Calculated results with some random noise added

{"compound": "InGaZnO4 (indium gallium zinc oxide)", "space_group": "P2/m, #10", "system": "H–Sn complex (H(i)–Sn(Ga)), an ordered alloy", "method": "approximate HSE", "(0/2+) charge transition level above the VBM [eV]": 3.12}
{"compound": "baddeleyite-type hafnium(IV) oxide", "system": "vacancy–Ti complex (VHf–TiHf)", "method": "approximate HSE", "remark": "the host may rearrange around Ti_Hf–v_Hf(-2); Ti_Hf–v_Hf(-4) may not be converged; Ti_Hf–v_Hf can rearrange into a lower defect", "(4-/2-) charge transition level above the VBM [eV]": 1.68}
{"compound": "C (carbon)", "space_group": "Fd-3m, #227", "system": "Si–S complex (SiC–SC)", "method": "approximate HSE", "(-/0) charge transition level above the VBM [eV]": 5.14}
{"compound": "HfSiO4 (hafnium(IV) silicate)", "space_group": "I4_1/amd, #141", "system": "Ti–Si complex (TiHf–SiHf)", "method": "approximate HSE", "(0/+) charge transition level above the VBM [eV]": 0.64}
{"compound": "wurtzite BeO", "space_group": "P63mc", "system": "B on Be's site next to interstitial H", "method": "approximate HSE", "(0/2+) charge transition level above the VBM [eV]": 4.51}
{"compound": "hexagonal lanthanum sesquioxide", "space_group": "P-3m1, #164", "system": "N–Hf complex (NO–HfLa)", "method": "approximate HSE", "(0/3+) charge transition level above the VBM [eV]": 1.82}
{"compound": "wurtzite aluminium nitride", "system": "vacancy–Hf complex (VN–HfAl)", "method": "approximate HSE", "(2+/3+) charge transition level above the VBM [eV]": 0.37}
{"compound": "zinc blende gallium monoarsenide", "system": "N–Ga complex (NAs–GaAs)", "method": "approximate HSE", "(2-/-) charge transition level above the VBM [eV]": 0.37}